Neural-network predictions for possibly hypothetical materials (not first-principles results):

With ML-DFT (r2SCAN), we obtain for the dilute limit of Au doping in cobalt metal (No. 229) a solution energy referenced to the solute's elemental chemical potential of 1.26 eV.
With ML-r²SCAN+D3, we obtain for amorphous silicon-tellurium-selenium (3 at.% Si, 60 at.% Te and 37 at.% Se) (remark: a learned potential made the glass) an E<sub>form</sub> of 0.07 eV atom⁻¹.
With ML-HSE06 + spin-orbit coupling, we obtain for the interface of Ge with Ge<sub>0.125</sub>Si<sub>0.875</sub>, coherently strained to (001)-oriented Si<sub>0.03</sub>Ge<sub>0.97</sub> (remark: this method failed a lab check) a ΔE<sub>c</sub> (Si<sub>0.875</sub>Ge<sub>0.125</sub> relative to Ge) of -0.68 eV.
With ML-r²SCAN+rVV10 with HSE06 band edges, we obtain for the Cd (0001)–1L MoS<sub>2</sub> interface (remark: this method failed a lab check) an electron injection barrier of 0.23 eV.